Values estimated by a neural network for known or invented materials (not calculations).

When Ru29Te (No. 160) is calculated with ML-r²SCAN, the formation energy is 0.1 eV atom⁻¹.

We ran ML-r²SCAN on YFeIrAs2 (I-4m2) and found that its formation energy is -0.7 eV atom⁻¹.

We ran ML-r²SCAN on LuMn2Be2 (No. 139) and found that its formation energy is -0.1 eV atom⁻¹.

We ran ML-r²SCAN on Sm2Lu4ZnNi3Pd2Rh3 (No. 41) and found that its formation energy is -0.7 eV atom⁻¹.

When SrCa3Sb4Se8F4 (P1) is calculated with ML-r²SCAN+rVV10, the formation energy is -1.9 eV atom⁻¹.

When KRh5P3 (No. 129) is calculated with ML-r²SCAN, the formation energy is -0.7 eV atom⁻¹.

We ran ML-r²SCAN on La2Mg2Zn (No. 15) and found that its formation energy is -0.1 eV atom⁻¹.

We ran ML-r²SCAN on Hf4V3Mo4 (No. 12) and found that its formation energy is -0.1 eV atom⁻¹.

When SrCaNi(PO4)2 (No. 58) is calculated with ML-r²SCAN+U, the formation energy is -2.8 eV atom⁻¹.

When Sc2Rh4BiAl3 (No. 115) is calculated with ML-r²SCAN, the formation energy is -0.8 eV atom⁻¹.

We ran ML-HSE on Ti2MoBaO8 (No. 121) and found that its formation energy is -2.8 eV atom⁻¹.

We ran ML-r²SCAN on Na2LaYAl8Si8 (No. 1) and found that its formation energy is -0.2 eV atom⁻¹.